Provenance: each value below was estimated by a machine-learned model emulating the named method, and none was calculated or measured. Some random noise has been added.

Surrogate r2SCAN puts the relaxed adhesion energy (work per area to split the interface, minimized over which surface keeps the impurity) for the Pb(111)/molybdenum disilicide-type MoSi2(001) stack with 3/4 ML of H between the layers (remark: not checked against measurements) at about 0.3 J/m2.
Surrogate r2SCAN predicts the work of separation after relaxation for the interface between Os(0001) and GeO2(110) (rutile structure) containing an amount of H equivalent to 0.25 ML (remark: not checked against measurements) to be 0.16 J/m².
For the interfacial work of separation (both surfaces relaxed, impurity retained by the one that binds it more strongly) of Co(0001) in contact with X2 oxyorthosilicate-type Y2SiO5(-111) across an interface containing B at a dose of 1.3e15 cm^-2 (remark: not checked against measurements), surrogate r2SCAN yields about 1.4 J/m2.
System: Ag(111) deposited over F at 11.8 atoms per nm² on TaN-ended ε-Fe2N-type Ta2N(-12-11) (remark: this method has passed no lab check, and failed one on pairs that react); functional: surrogate r2SCAN+rVV10; relaxed work of adhesion: 0.49 J/m².
According to surrogate r2SCAN+rVV10, the relaxed film-substrate work of separation for an interface holding 12.8 B atoms per square nanometre between Cu(111) and HfSiO4(100) (zircon structure) (remark: this method failed a lab check: a work of adhesion's change between two substrates) equals 0.98 J/m².
The surrogate r2SCAN+rVV10 functional places the relaxed work of adhesion for the Sb(0001)/Mo-ended Mo3Si(001) (A15 structure) junction incorporating O at 9.5 atoms per nm² (remark: this method has passed no lab check, and failed one on pairs that react) at 0.6 J/m2.
Estimated relaxed work of adhesion for an overlayer of Ag(111) on Mo-ended A15-type Mo3Si(001) with N at a coverage of 1/3 ML at the buried interface (remark: this method has passed no lab check, and failed one on pairs that react) (surrogate r2SCAN+rVV10): 1.55 J/m².
The surrogate r2SCAN work of adhesion (energy per area to part the interface into relaxed surfaces, leaving the impurity where the energy is lower) for Bi(0001) bonded to W-ended WC(0001) (tungsten carbide structure) with 1.4e15 atoms/cm² of C in between (remark: not checked against measurements) is 0.3 J/m².
According to surrogate r2SCAN, the relaxed work of separation (cost per unit area of detaching the film, with the impurity on the more favourable face) for Pd(001) bonded to TaN-ended TaN(10-11) (tungsten carbide structure) with O at 13.3 atoms per nm² in between (remark: not checked against measurements) equals 0.23 J/m2.
For the Ag(001)/Ru-ended RuSi(111) (caesium chloride structure) stack with 9.4 H atoms per square nanometre between the layers (remark: not checked against measurements), surrogate r2SCAN gives the work of adhesion (energy per area to part the interface into relaxed surfaces, leaving the impurity where the energy is lower) as 1.72 J/m2.
Based on surrogate r2SCAN, the relaxed interfacial work of separation for β-YF3-type YF3(111) covered first with F at 5.0 atoms per nm² and then with Ir(111) (remark: not checked against measurements) is estimated at 0.65 J/m².
As for the Ag(001)/C40-type NbSi2(11-21) interface with C at a dose of 1.2e15 cm^-2 (remark: not checked against measurements), the separation energy per unit area (after relaxation, impurity kept on the side that minimizes the energy) with surrogate r2SCAN comes out at 0.6 J/m².
Question: For TiAl(101) on Hf-ended orthorhombic perovskite-type SrHfO3(101) with a sheet density of 3.8e14 O atoms per cm² trapped beneath the film (remark: this method failed a lab check: a work of adhesion's change between two substrates), what is the work of separation in surrogate r2SCAN+rVV10? Answer: 1.5 J/m².
The table lists the surrogate r2SCAN+rVV10 relaxed separation energy per unit area for an overlayer of Ir(001) on Nb2C(01-11) (anti-CdI2 structure) with O impurities at 9.0e14 cm⁻² at the buried interface (remark: this method has passed no lab check, and failed one on pairs that react) as about 1.5 J/m2.
We consider Ag(111) in contact with GeO2(101) (rutile structure) across an interface containing O at a coverage of 0.17 ML (remark: this method failed a lab check: a work of adhesion's change between two substrates), for which the surrogate r2SCAN+rVV10 separation energy per unit area (after relaxation, impurity kept on the side that minimizes the energy) is about 1.60 J/m².
Note that the surrogate r2SCAN interfacial work of separation (both surfaces relaxed, impurity retained by the one that binds it more strongly) for Ir(001) on Fe2P-type Pd2Si(10-11) with 9.4 atoms/nm² of Si where the two meet (remark: not checked against measurements) is about 2.0 J/m2.
Note that the surrogate r2SCAN work of separation (relaxed separated slabs minus the joined interface, per unit area, with the impurity on its preferred side) for B-ended Mo2B(001) (CuAl2 structure) covered first with S impurities at 1.2e15 cm⁻² and then with Cu(111) (remark: not checked against measurements) is 1.22 J/m2.
The entry for Nb2C(01-12) (anti-CdI2 structure) coated with Au(001), with 4.3e14 atoms/cm² of B at the boundary (remark: this method has passed no lab check, and failed one on pairs that react) records the surrogate r2SCAN+rVV10 interfacial work of separation as 3.8 J/m2.
